Rough figures, taken from calculations and perturbed at random

monoclinic ZrO2 (space group P21/c), Sr on Zr's site next to interstitial H / approximate HSE06 / E_bind (Sr(Zr)^{-2} + H(i)^{-1} ⇌ (Sr(Zr)–H(i))^{-3}, positive = bound) -0.22 eV
2H-WS2 (space group P63/mmc), vacancy of S next to interstitial H / approximate HSE06 / (-1/0) CTL above the VBM 0.92 eV
monoclinic ordered Hf0.5Zr0.5O2 (space group Pc, monoclinic), Y(Hf)-Y(Hf) pair, modeled as an ordered alloy / approximate HSE06 (remark: the host may rearrange around Y_Hf–Y_Hf(+1); the host may rearrange around Y_Hf(+1)) / E_bind (Y(Hf)^{0} + Y(Hf)^{+1} ⇌ (Y(Hf)–Y(Hf))^{+1}, positive = bound) -0.18 eV
baddeleyite-type hafnium(IV) oxide, H(i)-Sr(Hf) pair / approximate HSE06 / (-3/-1) CTL below the CBM 1.07 eV
diamond cubic elemental silicon, S(Si)-Pt(Si) pair / approximate HSE06 / E_bind (Pt(Si)^{-1} + S(Si)^{+1} ⇌ (Pt(Si)–S(Si))^{0}, positive = bound) 2.27 eV
beta-trisilicon tetranitride, Hf(Si)-Hf(Si) pair / approximate HSE06 / (-1/0) CTL above the VBM 3.58 eV
AlAs (space group F-43m), Li migration by the interstitial mechanism, zinc-blende, charge +1 / approximate r²SCAN / migration barrier for 3D diffusion 0.82 eV
4H-SiC (space group P63mc), F on C's site next to P on Si's site / approximate HSE06 / (0/+1) CTL above the VBM 2.89 eV